# Output of a DFT surrogate for known or invented materials (not simulated directly)

When amorphous Al0.85Hf0.15O0.739N0.557 is calculated with ML-r2SCAN with HSE06's shift (remark: a learned potential made the glass; this method failed a lab check), the predicted Tauc gap is 4.2 eV. When amorphous Hf0.48Ge0.33Lu0.19O0.258N1.098 is calculated with ML-r2SCAN with HSE06's shift (remark: a learned potential made the glass; this method failed a lab check), the predicted Tauc gap is 3.0 eV. We ran ML-r2SCAN with HSE06's shift on amorphous Sn0.68Zr0.32O1.714N0.19 (remark: a learned potential made the glass; this method failed a lab check) and found that its predicted Tauc gap is 2.9 eV. When amorphous Ga27Sb16Te6Se51 is calculated with ML-r2SCAN with HSE06's shift (remark: a learned potential made the glass; this method failed a lab check), the predicted Tauc gap is 1.4 eV. We ran ML-r2SCAN with HSE06's shift on amorphous B55Zr19Si17Al9 oxide (remark: a learned potential made the glass; this method failed a lab check) and found that its predicted Tauc gap is 5.9 eV. We ran ML-r2SCAN with HSE06's shift on amorphous (Ta2O5)0.835(GeO2)0.165 (remark: a learned potential made the glass; this method failed a lab check) and found that its predicted Tauc gap is 4.7 eV. We ran ML-r2SCAN with HSE06's shift on amorphous (Ta2O5)0.258(HfO2)0.491(ZrO2)0.138(TiO2)0.113 (remark: a learned potential made the glass; this method failed a lab check) and found that its predicted Tauc gap is 4.6 eV. We ran ML-r2SCAN with HSE06's shift on amorphous Se11Ge89 (remark: a learned potential made the glass; this method failed a lab check) and found that its predicted Tauc gap is 0.4 eV. When amorphous Ge62Se30S8 is calculated with ML-r2SCAN with HSE06's shift (remark: a learned potential made the glass; this method failed a lab check), the predicted Tauc gap is 0.5 eV. When amorphous (ZrO2)0.551(Y2O3)0.254(Sc2O3)0.196 is calculated with ML-r2SCAN with HSE06's shift (remark: a learned potential made the glass; this method failed a lab check), the predicted Tauc gap is 5.3 eV. When amorphous Hf59Ge17Cu15Al9 oxide is calculated with ML-r2SCAN with HSE06's shift (remark: a learned potential made the glass; this method failed a lab check), the predicted Tauc gap is 4.6 eV. When amorphous Ni77Sr23 oxide is calculated with ML-r2SCAN with HSE06's shift (remark: a learned potential made the glass; this method failed a lab check), the predicted Tauc gap is 3.7 eV. We ran ML-r2SCAN with HSE06's shift on amorphous Ge17Si33Te19S31 (remark: a learned potential made the glass; this method failed a lab check) and found that its predicted Tauc gap is 1.3 eV. When amorphous Si46Al41Zr13 oxide is calculated with ML-r2SCAN with HSE06's shift (remark: a learned potential made the glass; this method failed a lab check), the predicted Tauc gap is 5.7 eV. When amorphous Ge27Sb15Te25Se33 is calculated with ML-r2SCAN with HSE06's shift (remark: a learned potential made the glass; this method failed a lab check), the predicted Tauc gap is 0.9 eV. We ran ML-r2SCAN with HSE06's shift on amorphous Al59Hf32Zr9 oxide (remark: a learned potential made the glass; this method failed a lab check) and found that its predicted Tauc gap is 5.6 eV.